Neural-network predictions (not calculations)

Calculations on V$_3$Co$_7$ [C2/m, #12] with ML-DFT-r2SCAN yield a saturation magnetisation μ_0M_s of 0.451 T.
With ML-DFT-r2SCAN, we obtain for Zr$_5$In$_2$Si$_2$ [Cmce, #64] a v$_m$ of 3.19 km s⁻¹.
With ML-DFT-r2SCAN, we obtain for Ba2VO5 [Pnma] a crystal density of 5.00 g/cm^3.
With ML-DFT-r2SCAN, we obtain for Sc4PtZn2Al [R-3m] an incompressibility K of 96 GPa.
Calculations on Ba2Bi2CuZnF14 [C2/c] with ML-DFT-r2SCAN yield an estimated electronic band gap E$_g$ with SOC included of 1.85 eV.
Calculations on lanthanum(III) selenate [R$\bar{3}$c, #167] with ML-r2SCAN shifted to the HSE06 gap yield a static electronic birefringence of 0.0057.
Calculations on AgAlSi$_2$As$_4$ [I$\bar{4}$, #82] with ML-r2SCANh yield a mean atomic volume of 22.1 Å^3/atom.
With ML-r2SCAN with spin–orbit coupling, we obtain for Hf$_2$CdAs$_2$O$_{10}$ [Pccn, #56] a valence-band spin-splitting constant of 0.0000 eV Å.
Calculations on ordered Ca$_{0.5}$Sr$_{0.5}$CuGa [P$\bar{3}$m1, #164] with ML-DFT-r2SCAN yield an elastic constant C$_{12}$ of 52 GPa.
Calculations on BaLaAlTe4 [P21/m] with ML-r2SCAN+rVV10 shifted to the HSE06 gap yield an energy at which direct absorption first reaches 1 per micrometre of 2.24 eV.
With ML-DFT-r2SCAN, we obtain for In$_4$ZnAl$_3$ [R$\bar{3}$m, #166] a lowest volume plasmon energy E$_p$ of 12.5 eV.
With ML-DFT-r2SCAN, we obtain for NaNiNpS$_3$ [Cmcm, #63] a shear-wave speed c$_s$ of 1.96 km s⁻¹.